Estimates for ideal, clean interfaces

| Compound | Method | Remark | Work of separation [J/m²] |
|---|---|---|---|
| Fm-3m Ag(110) on R-3m SrZrN2(10-14) | ML-estimated r2SCAN+rVV10 | this method failed a lab check: work of separation | 1.04 |
| P21/m TaSe3(001) on P63/mmc Mg(0001) | ML-estimated r2SCAN+rVV10 | - | 0.97 |
| TiRu (100) [Pm-3m] covered by NbPd3 (112) [I4/mmm] | ML-estimated r2SCAN+rVV10 | - | 4.07 |
| LiYF4 (101) covered by Ir (111) | ML-estimated r2SCAN+rVV10 | this method failed a lab check: a work of adhesion's change between two substrates | 0.56 |
| Pd (110) [Fm-3m] covered by Cu6Sn5 (001) [C2/c] | ML-estimated r2SCAN+rVV10 | - | 3.55 |
| MgH2 (110) [P4_2/mnm] covered by TmN (100) [Fm-3m] | ML-estimated r2SCAN+rVV10 | - | 0.71 |
| Sr3P2O8 (0001) [R-3m] covered by YScO3 (110) [Pnma] | ML-estimated r2SCAN+rVV10 | - | 1.51 |
| La2SiO5 (100) covered by Mg (0001) | ML-estimated r2SCAN+rVV10 | this method failed a lab check: a work of adhesion's change between two substrates | 0.86 |
| BaTiO3 (11-20) [R3m] covered by ScAlN2 (110) [Pmc2_1] [wurtzite (10-10)] | ML-estimated r2SCAN+rVV10 | - | 1.53 |
| PtO2 (010) [Pnnm] covered by SiGe (110) [F-43m] | ML-estimated r2SCAN+rVV10 | - | 3.33 |
| Cu2MgSiS4 (010) [Pmn2_1] covered by BaO2 (001) [I4/mmm] | ML-estimated r2SCAN+rVV10 | - | 0.4 |
| Im-3m Li(100) on P-31c Ti6O(10-10) | ML-estimated r2SCAN+rVV10 | - | 1.97 |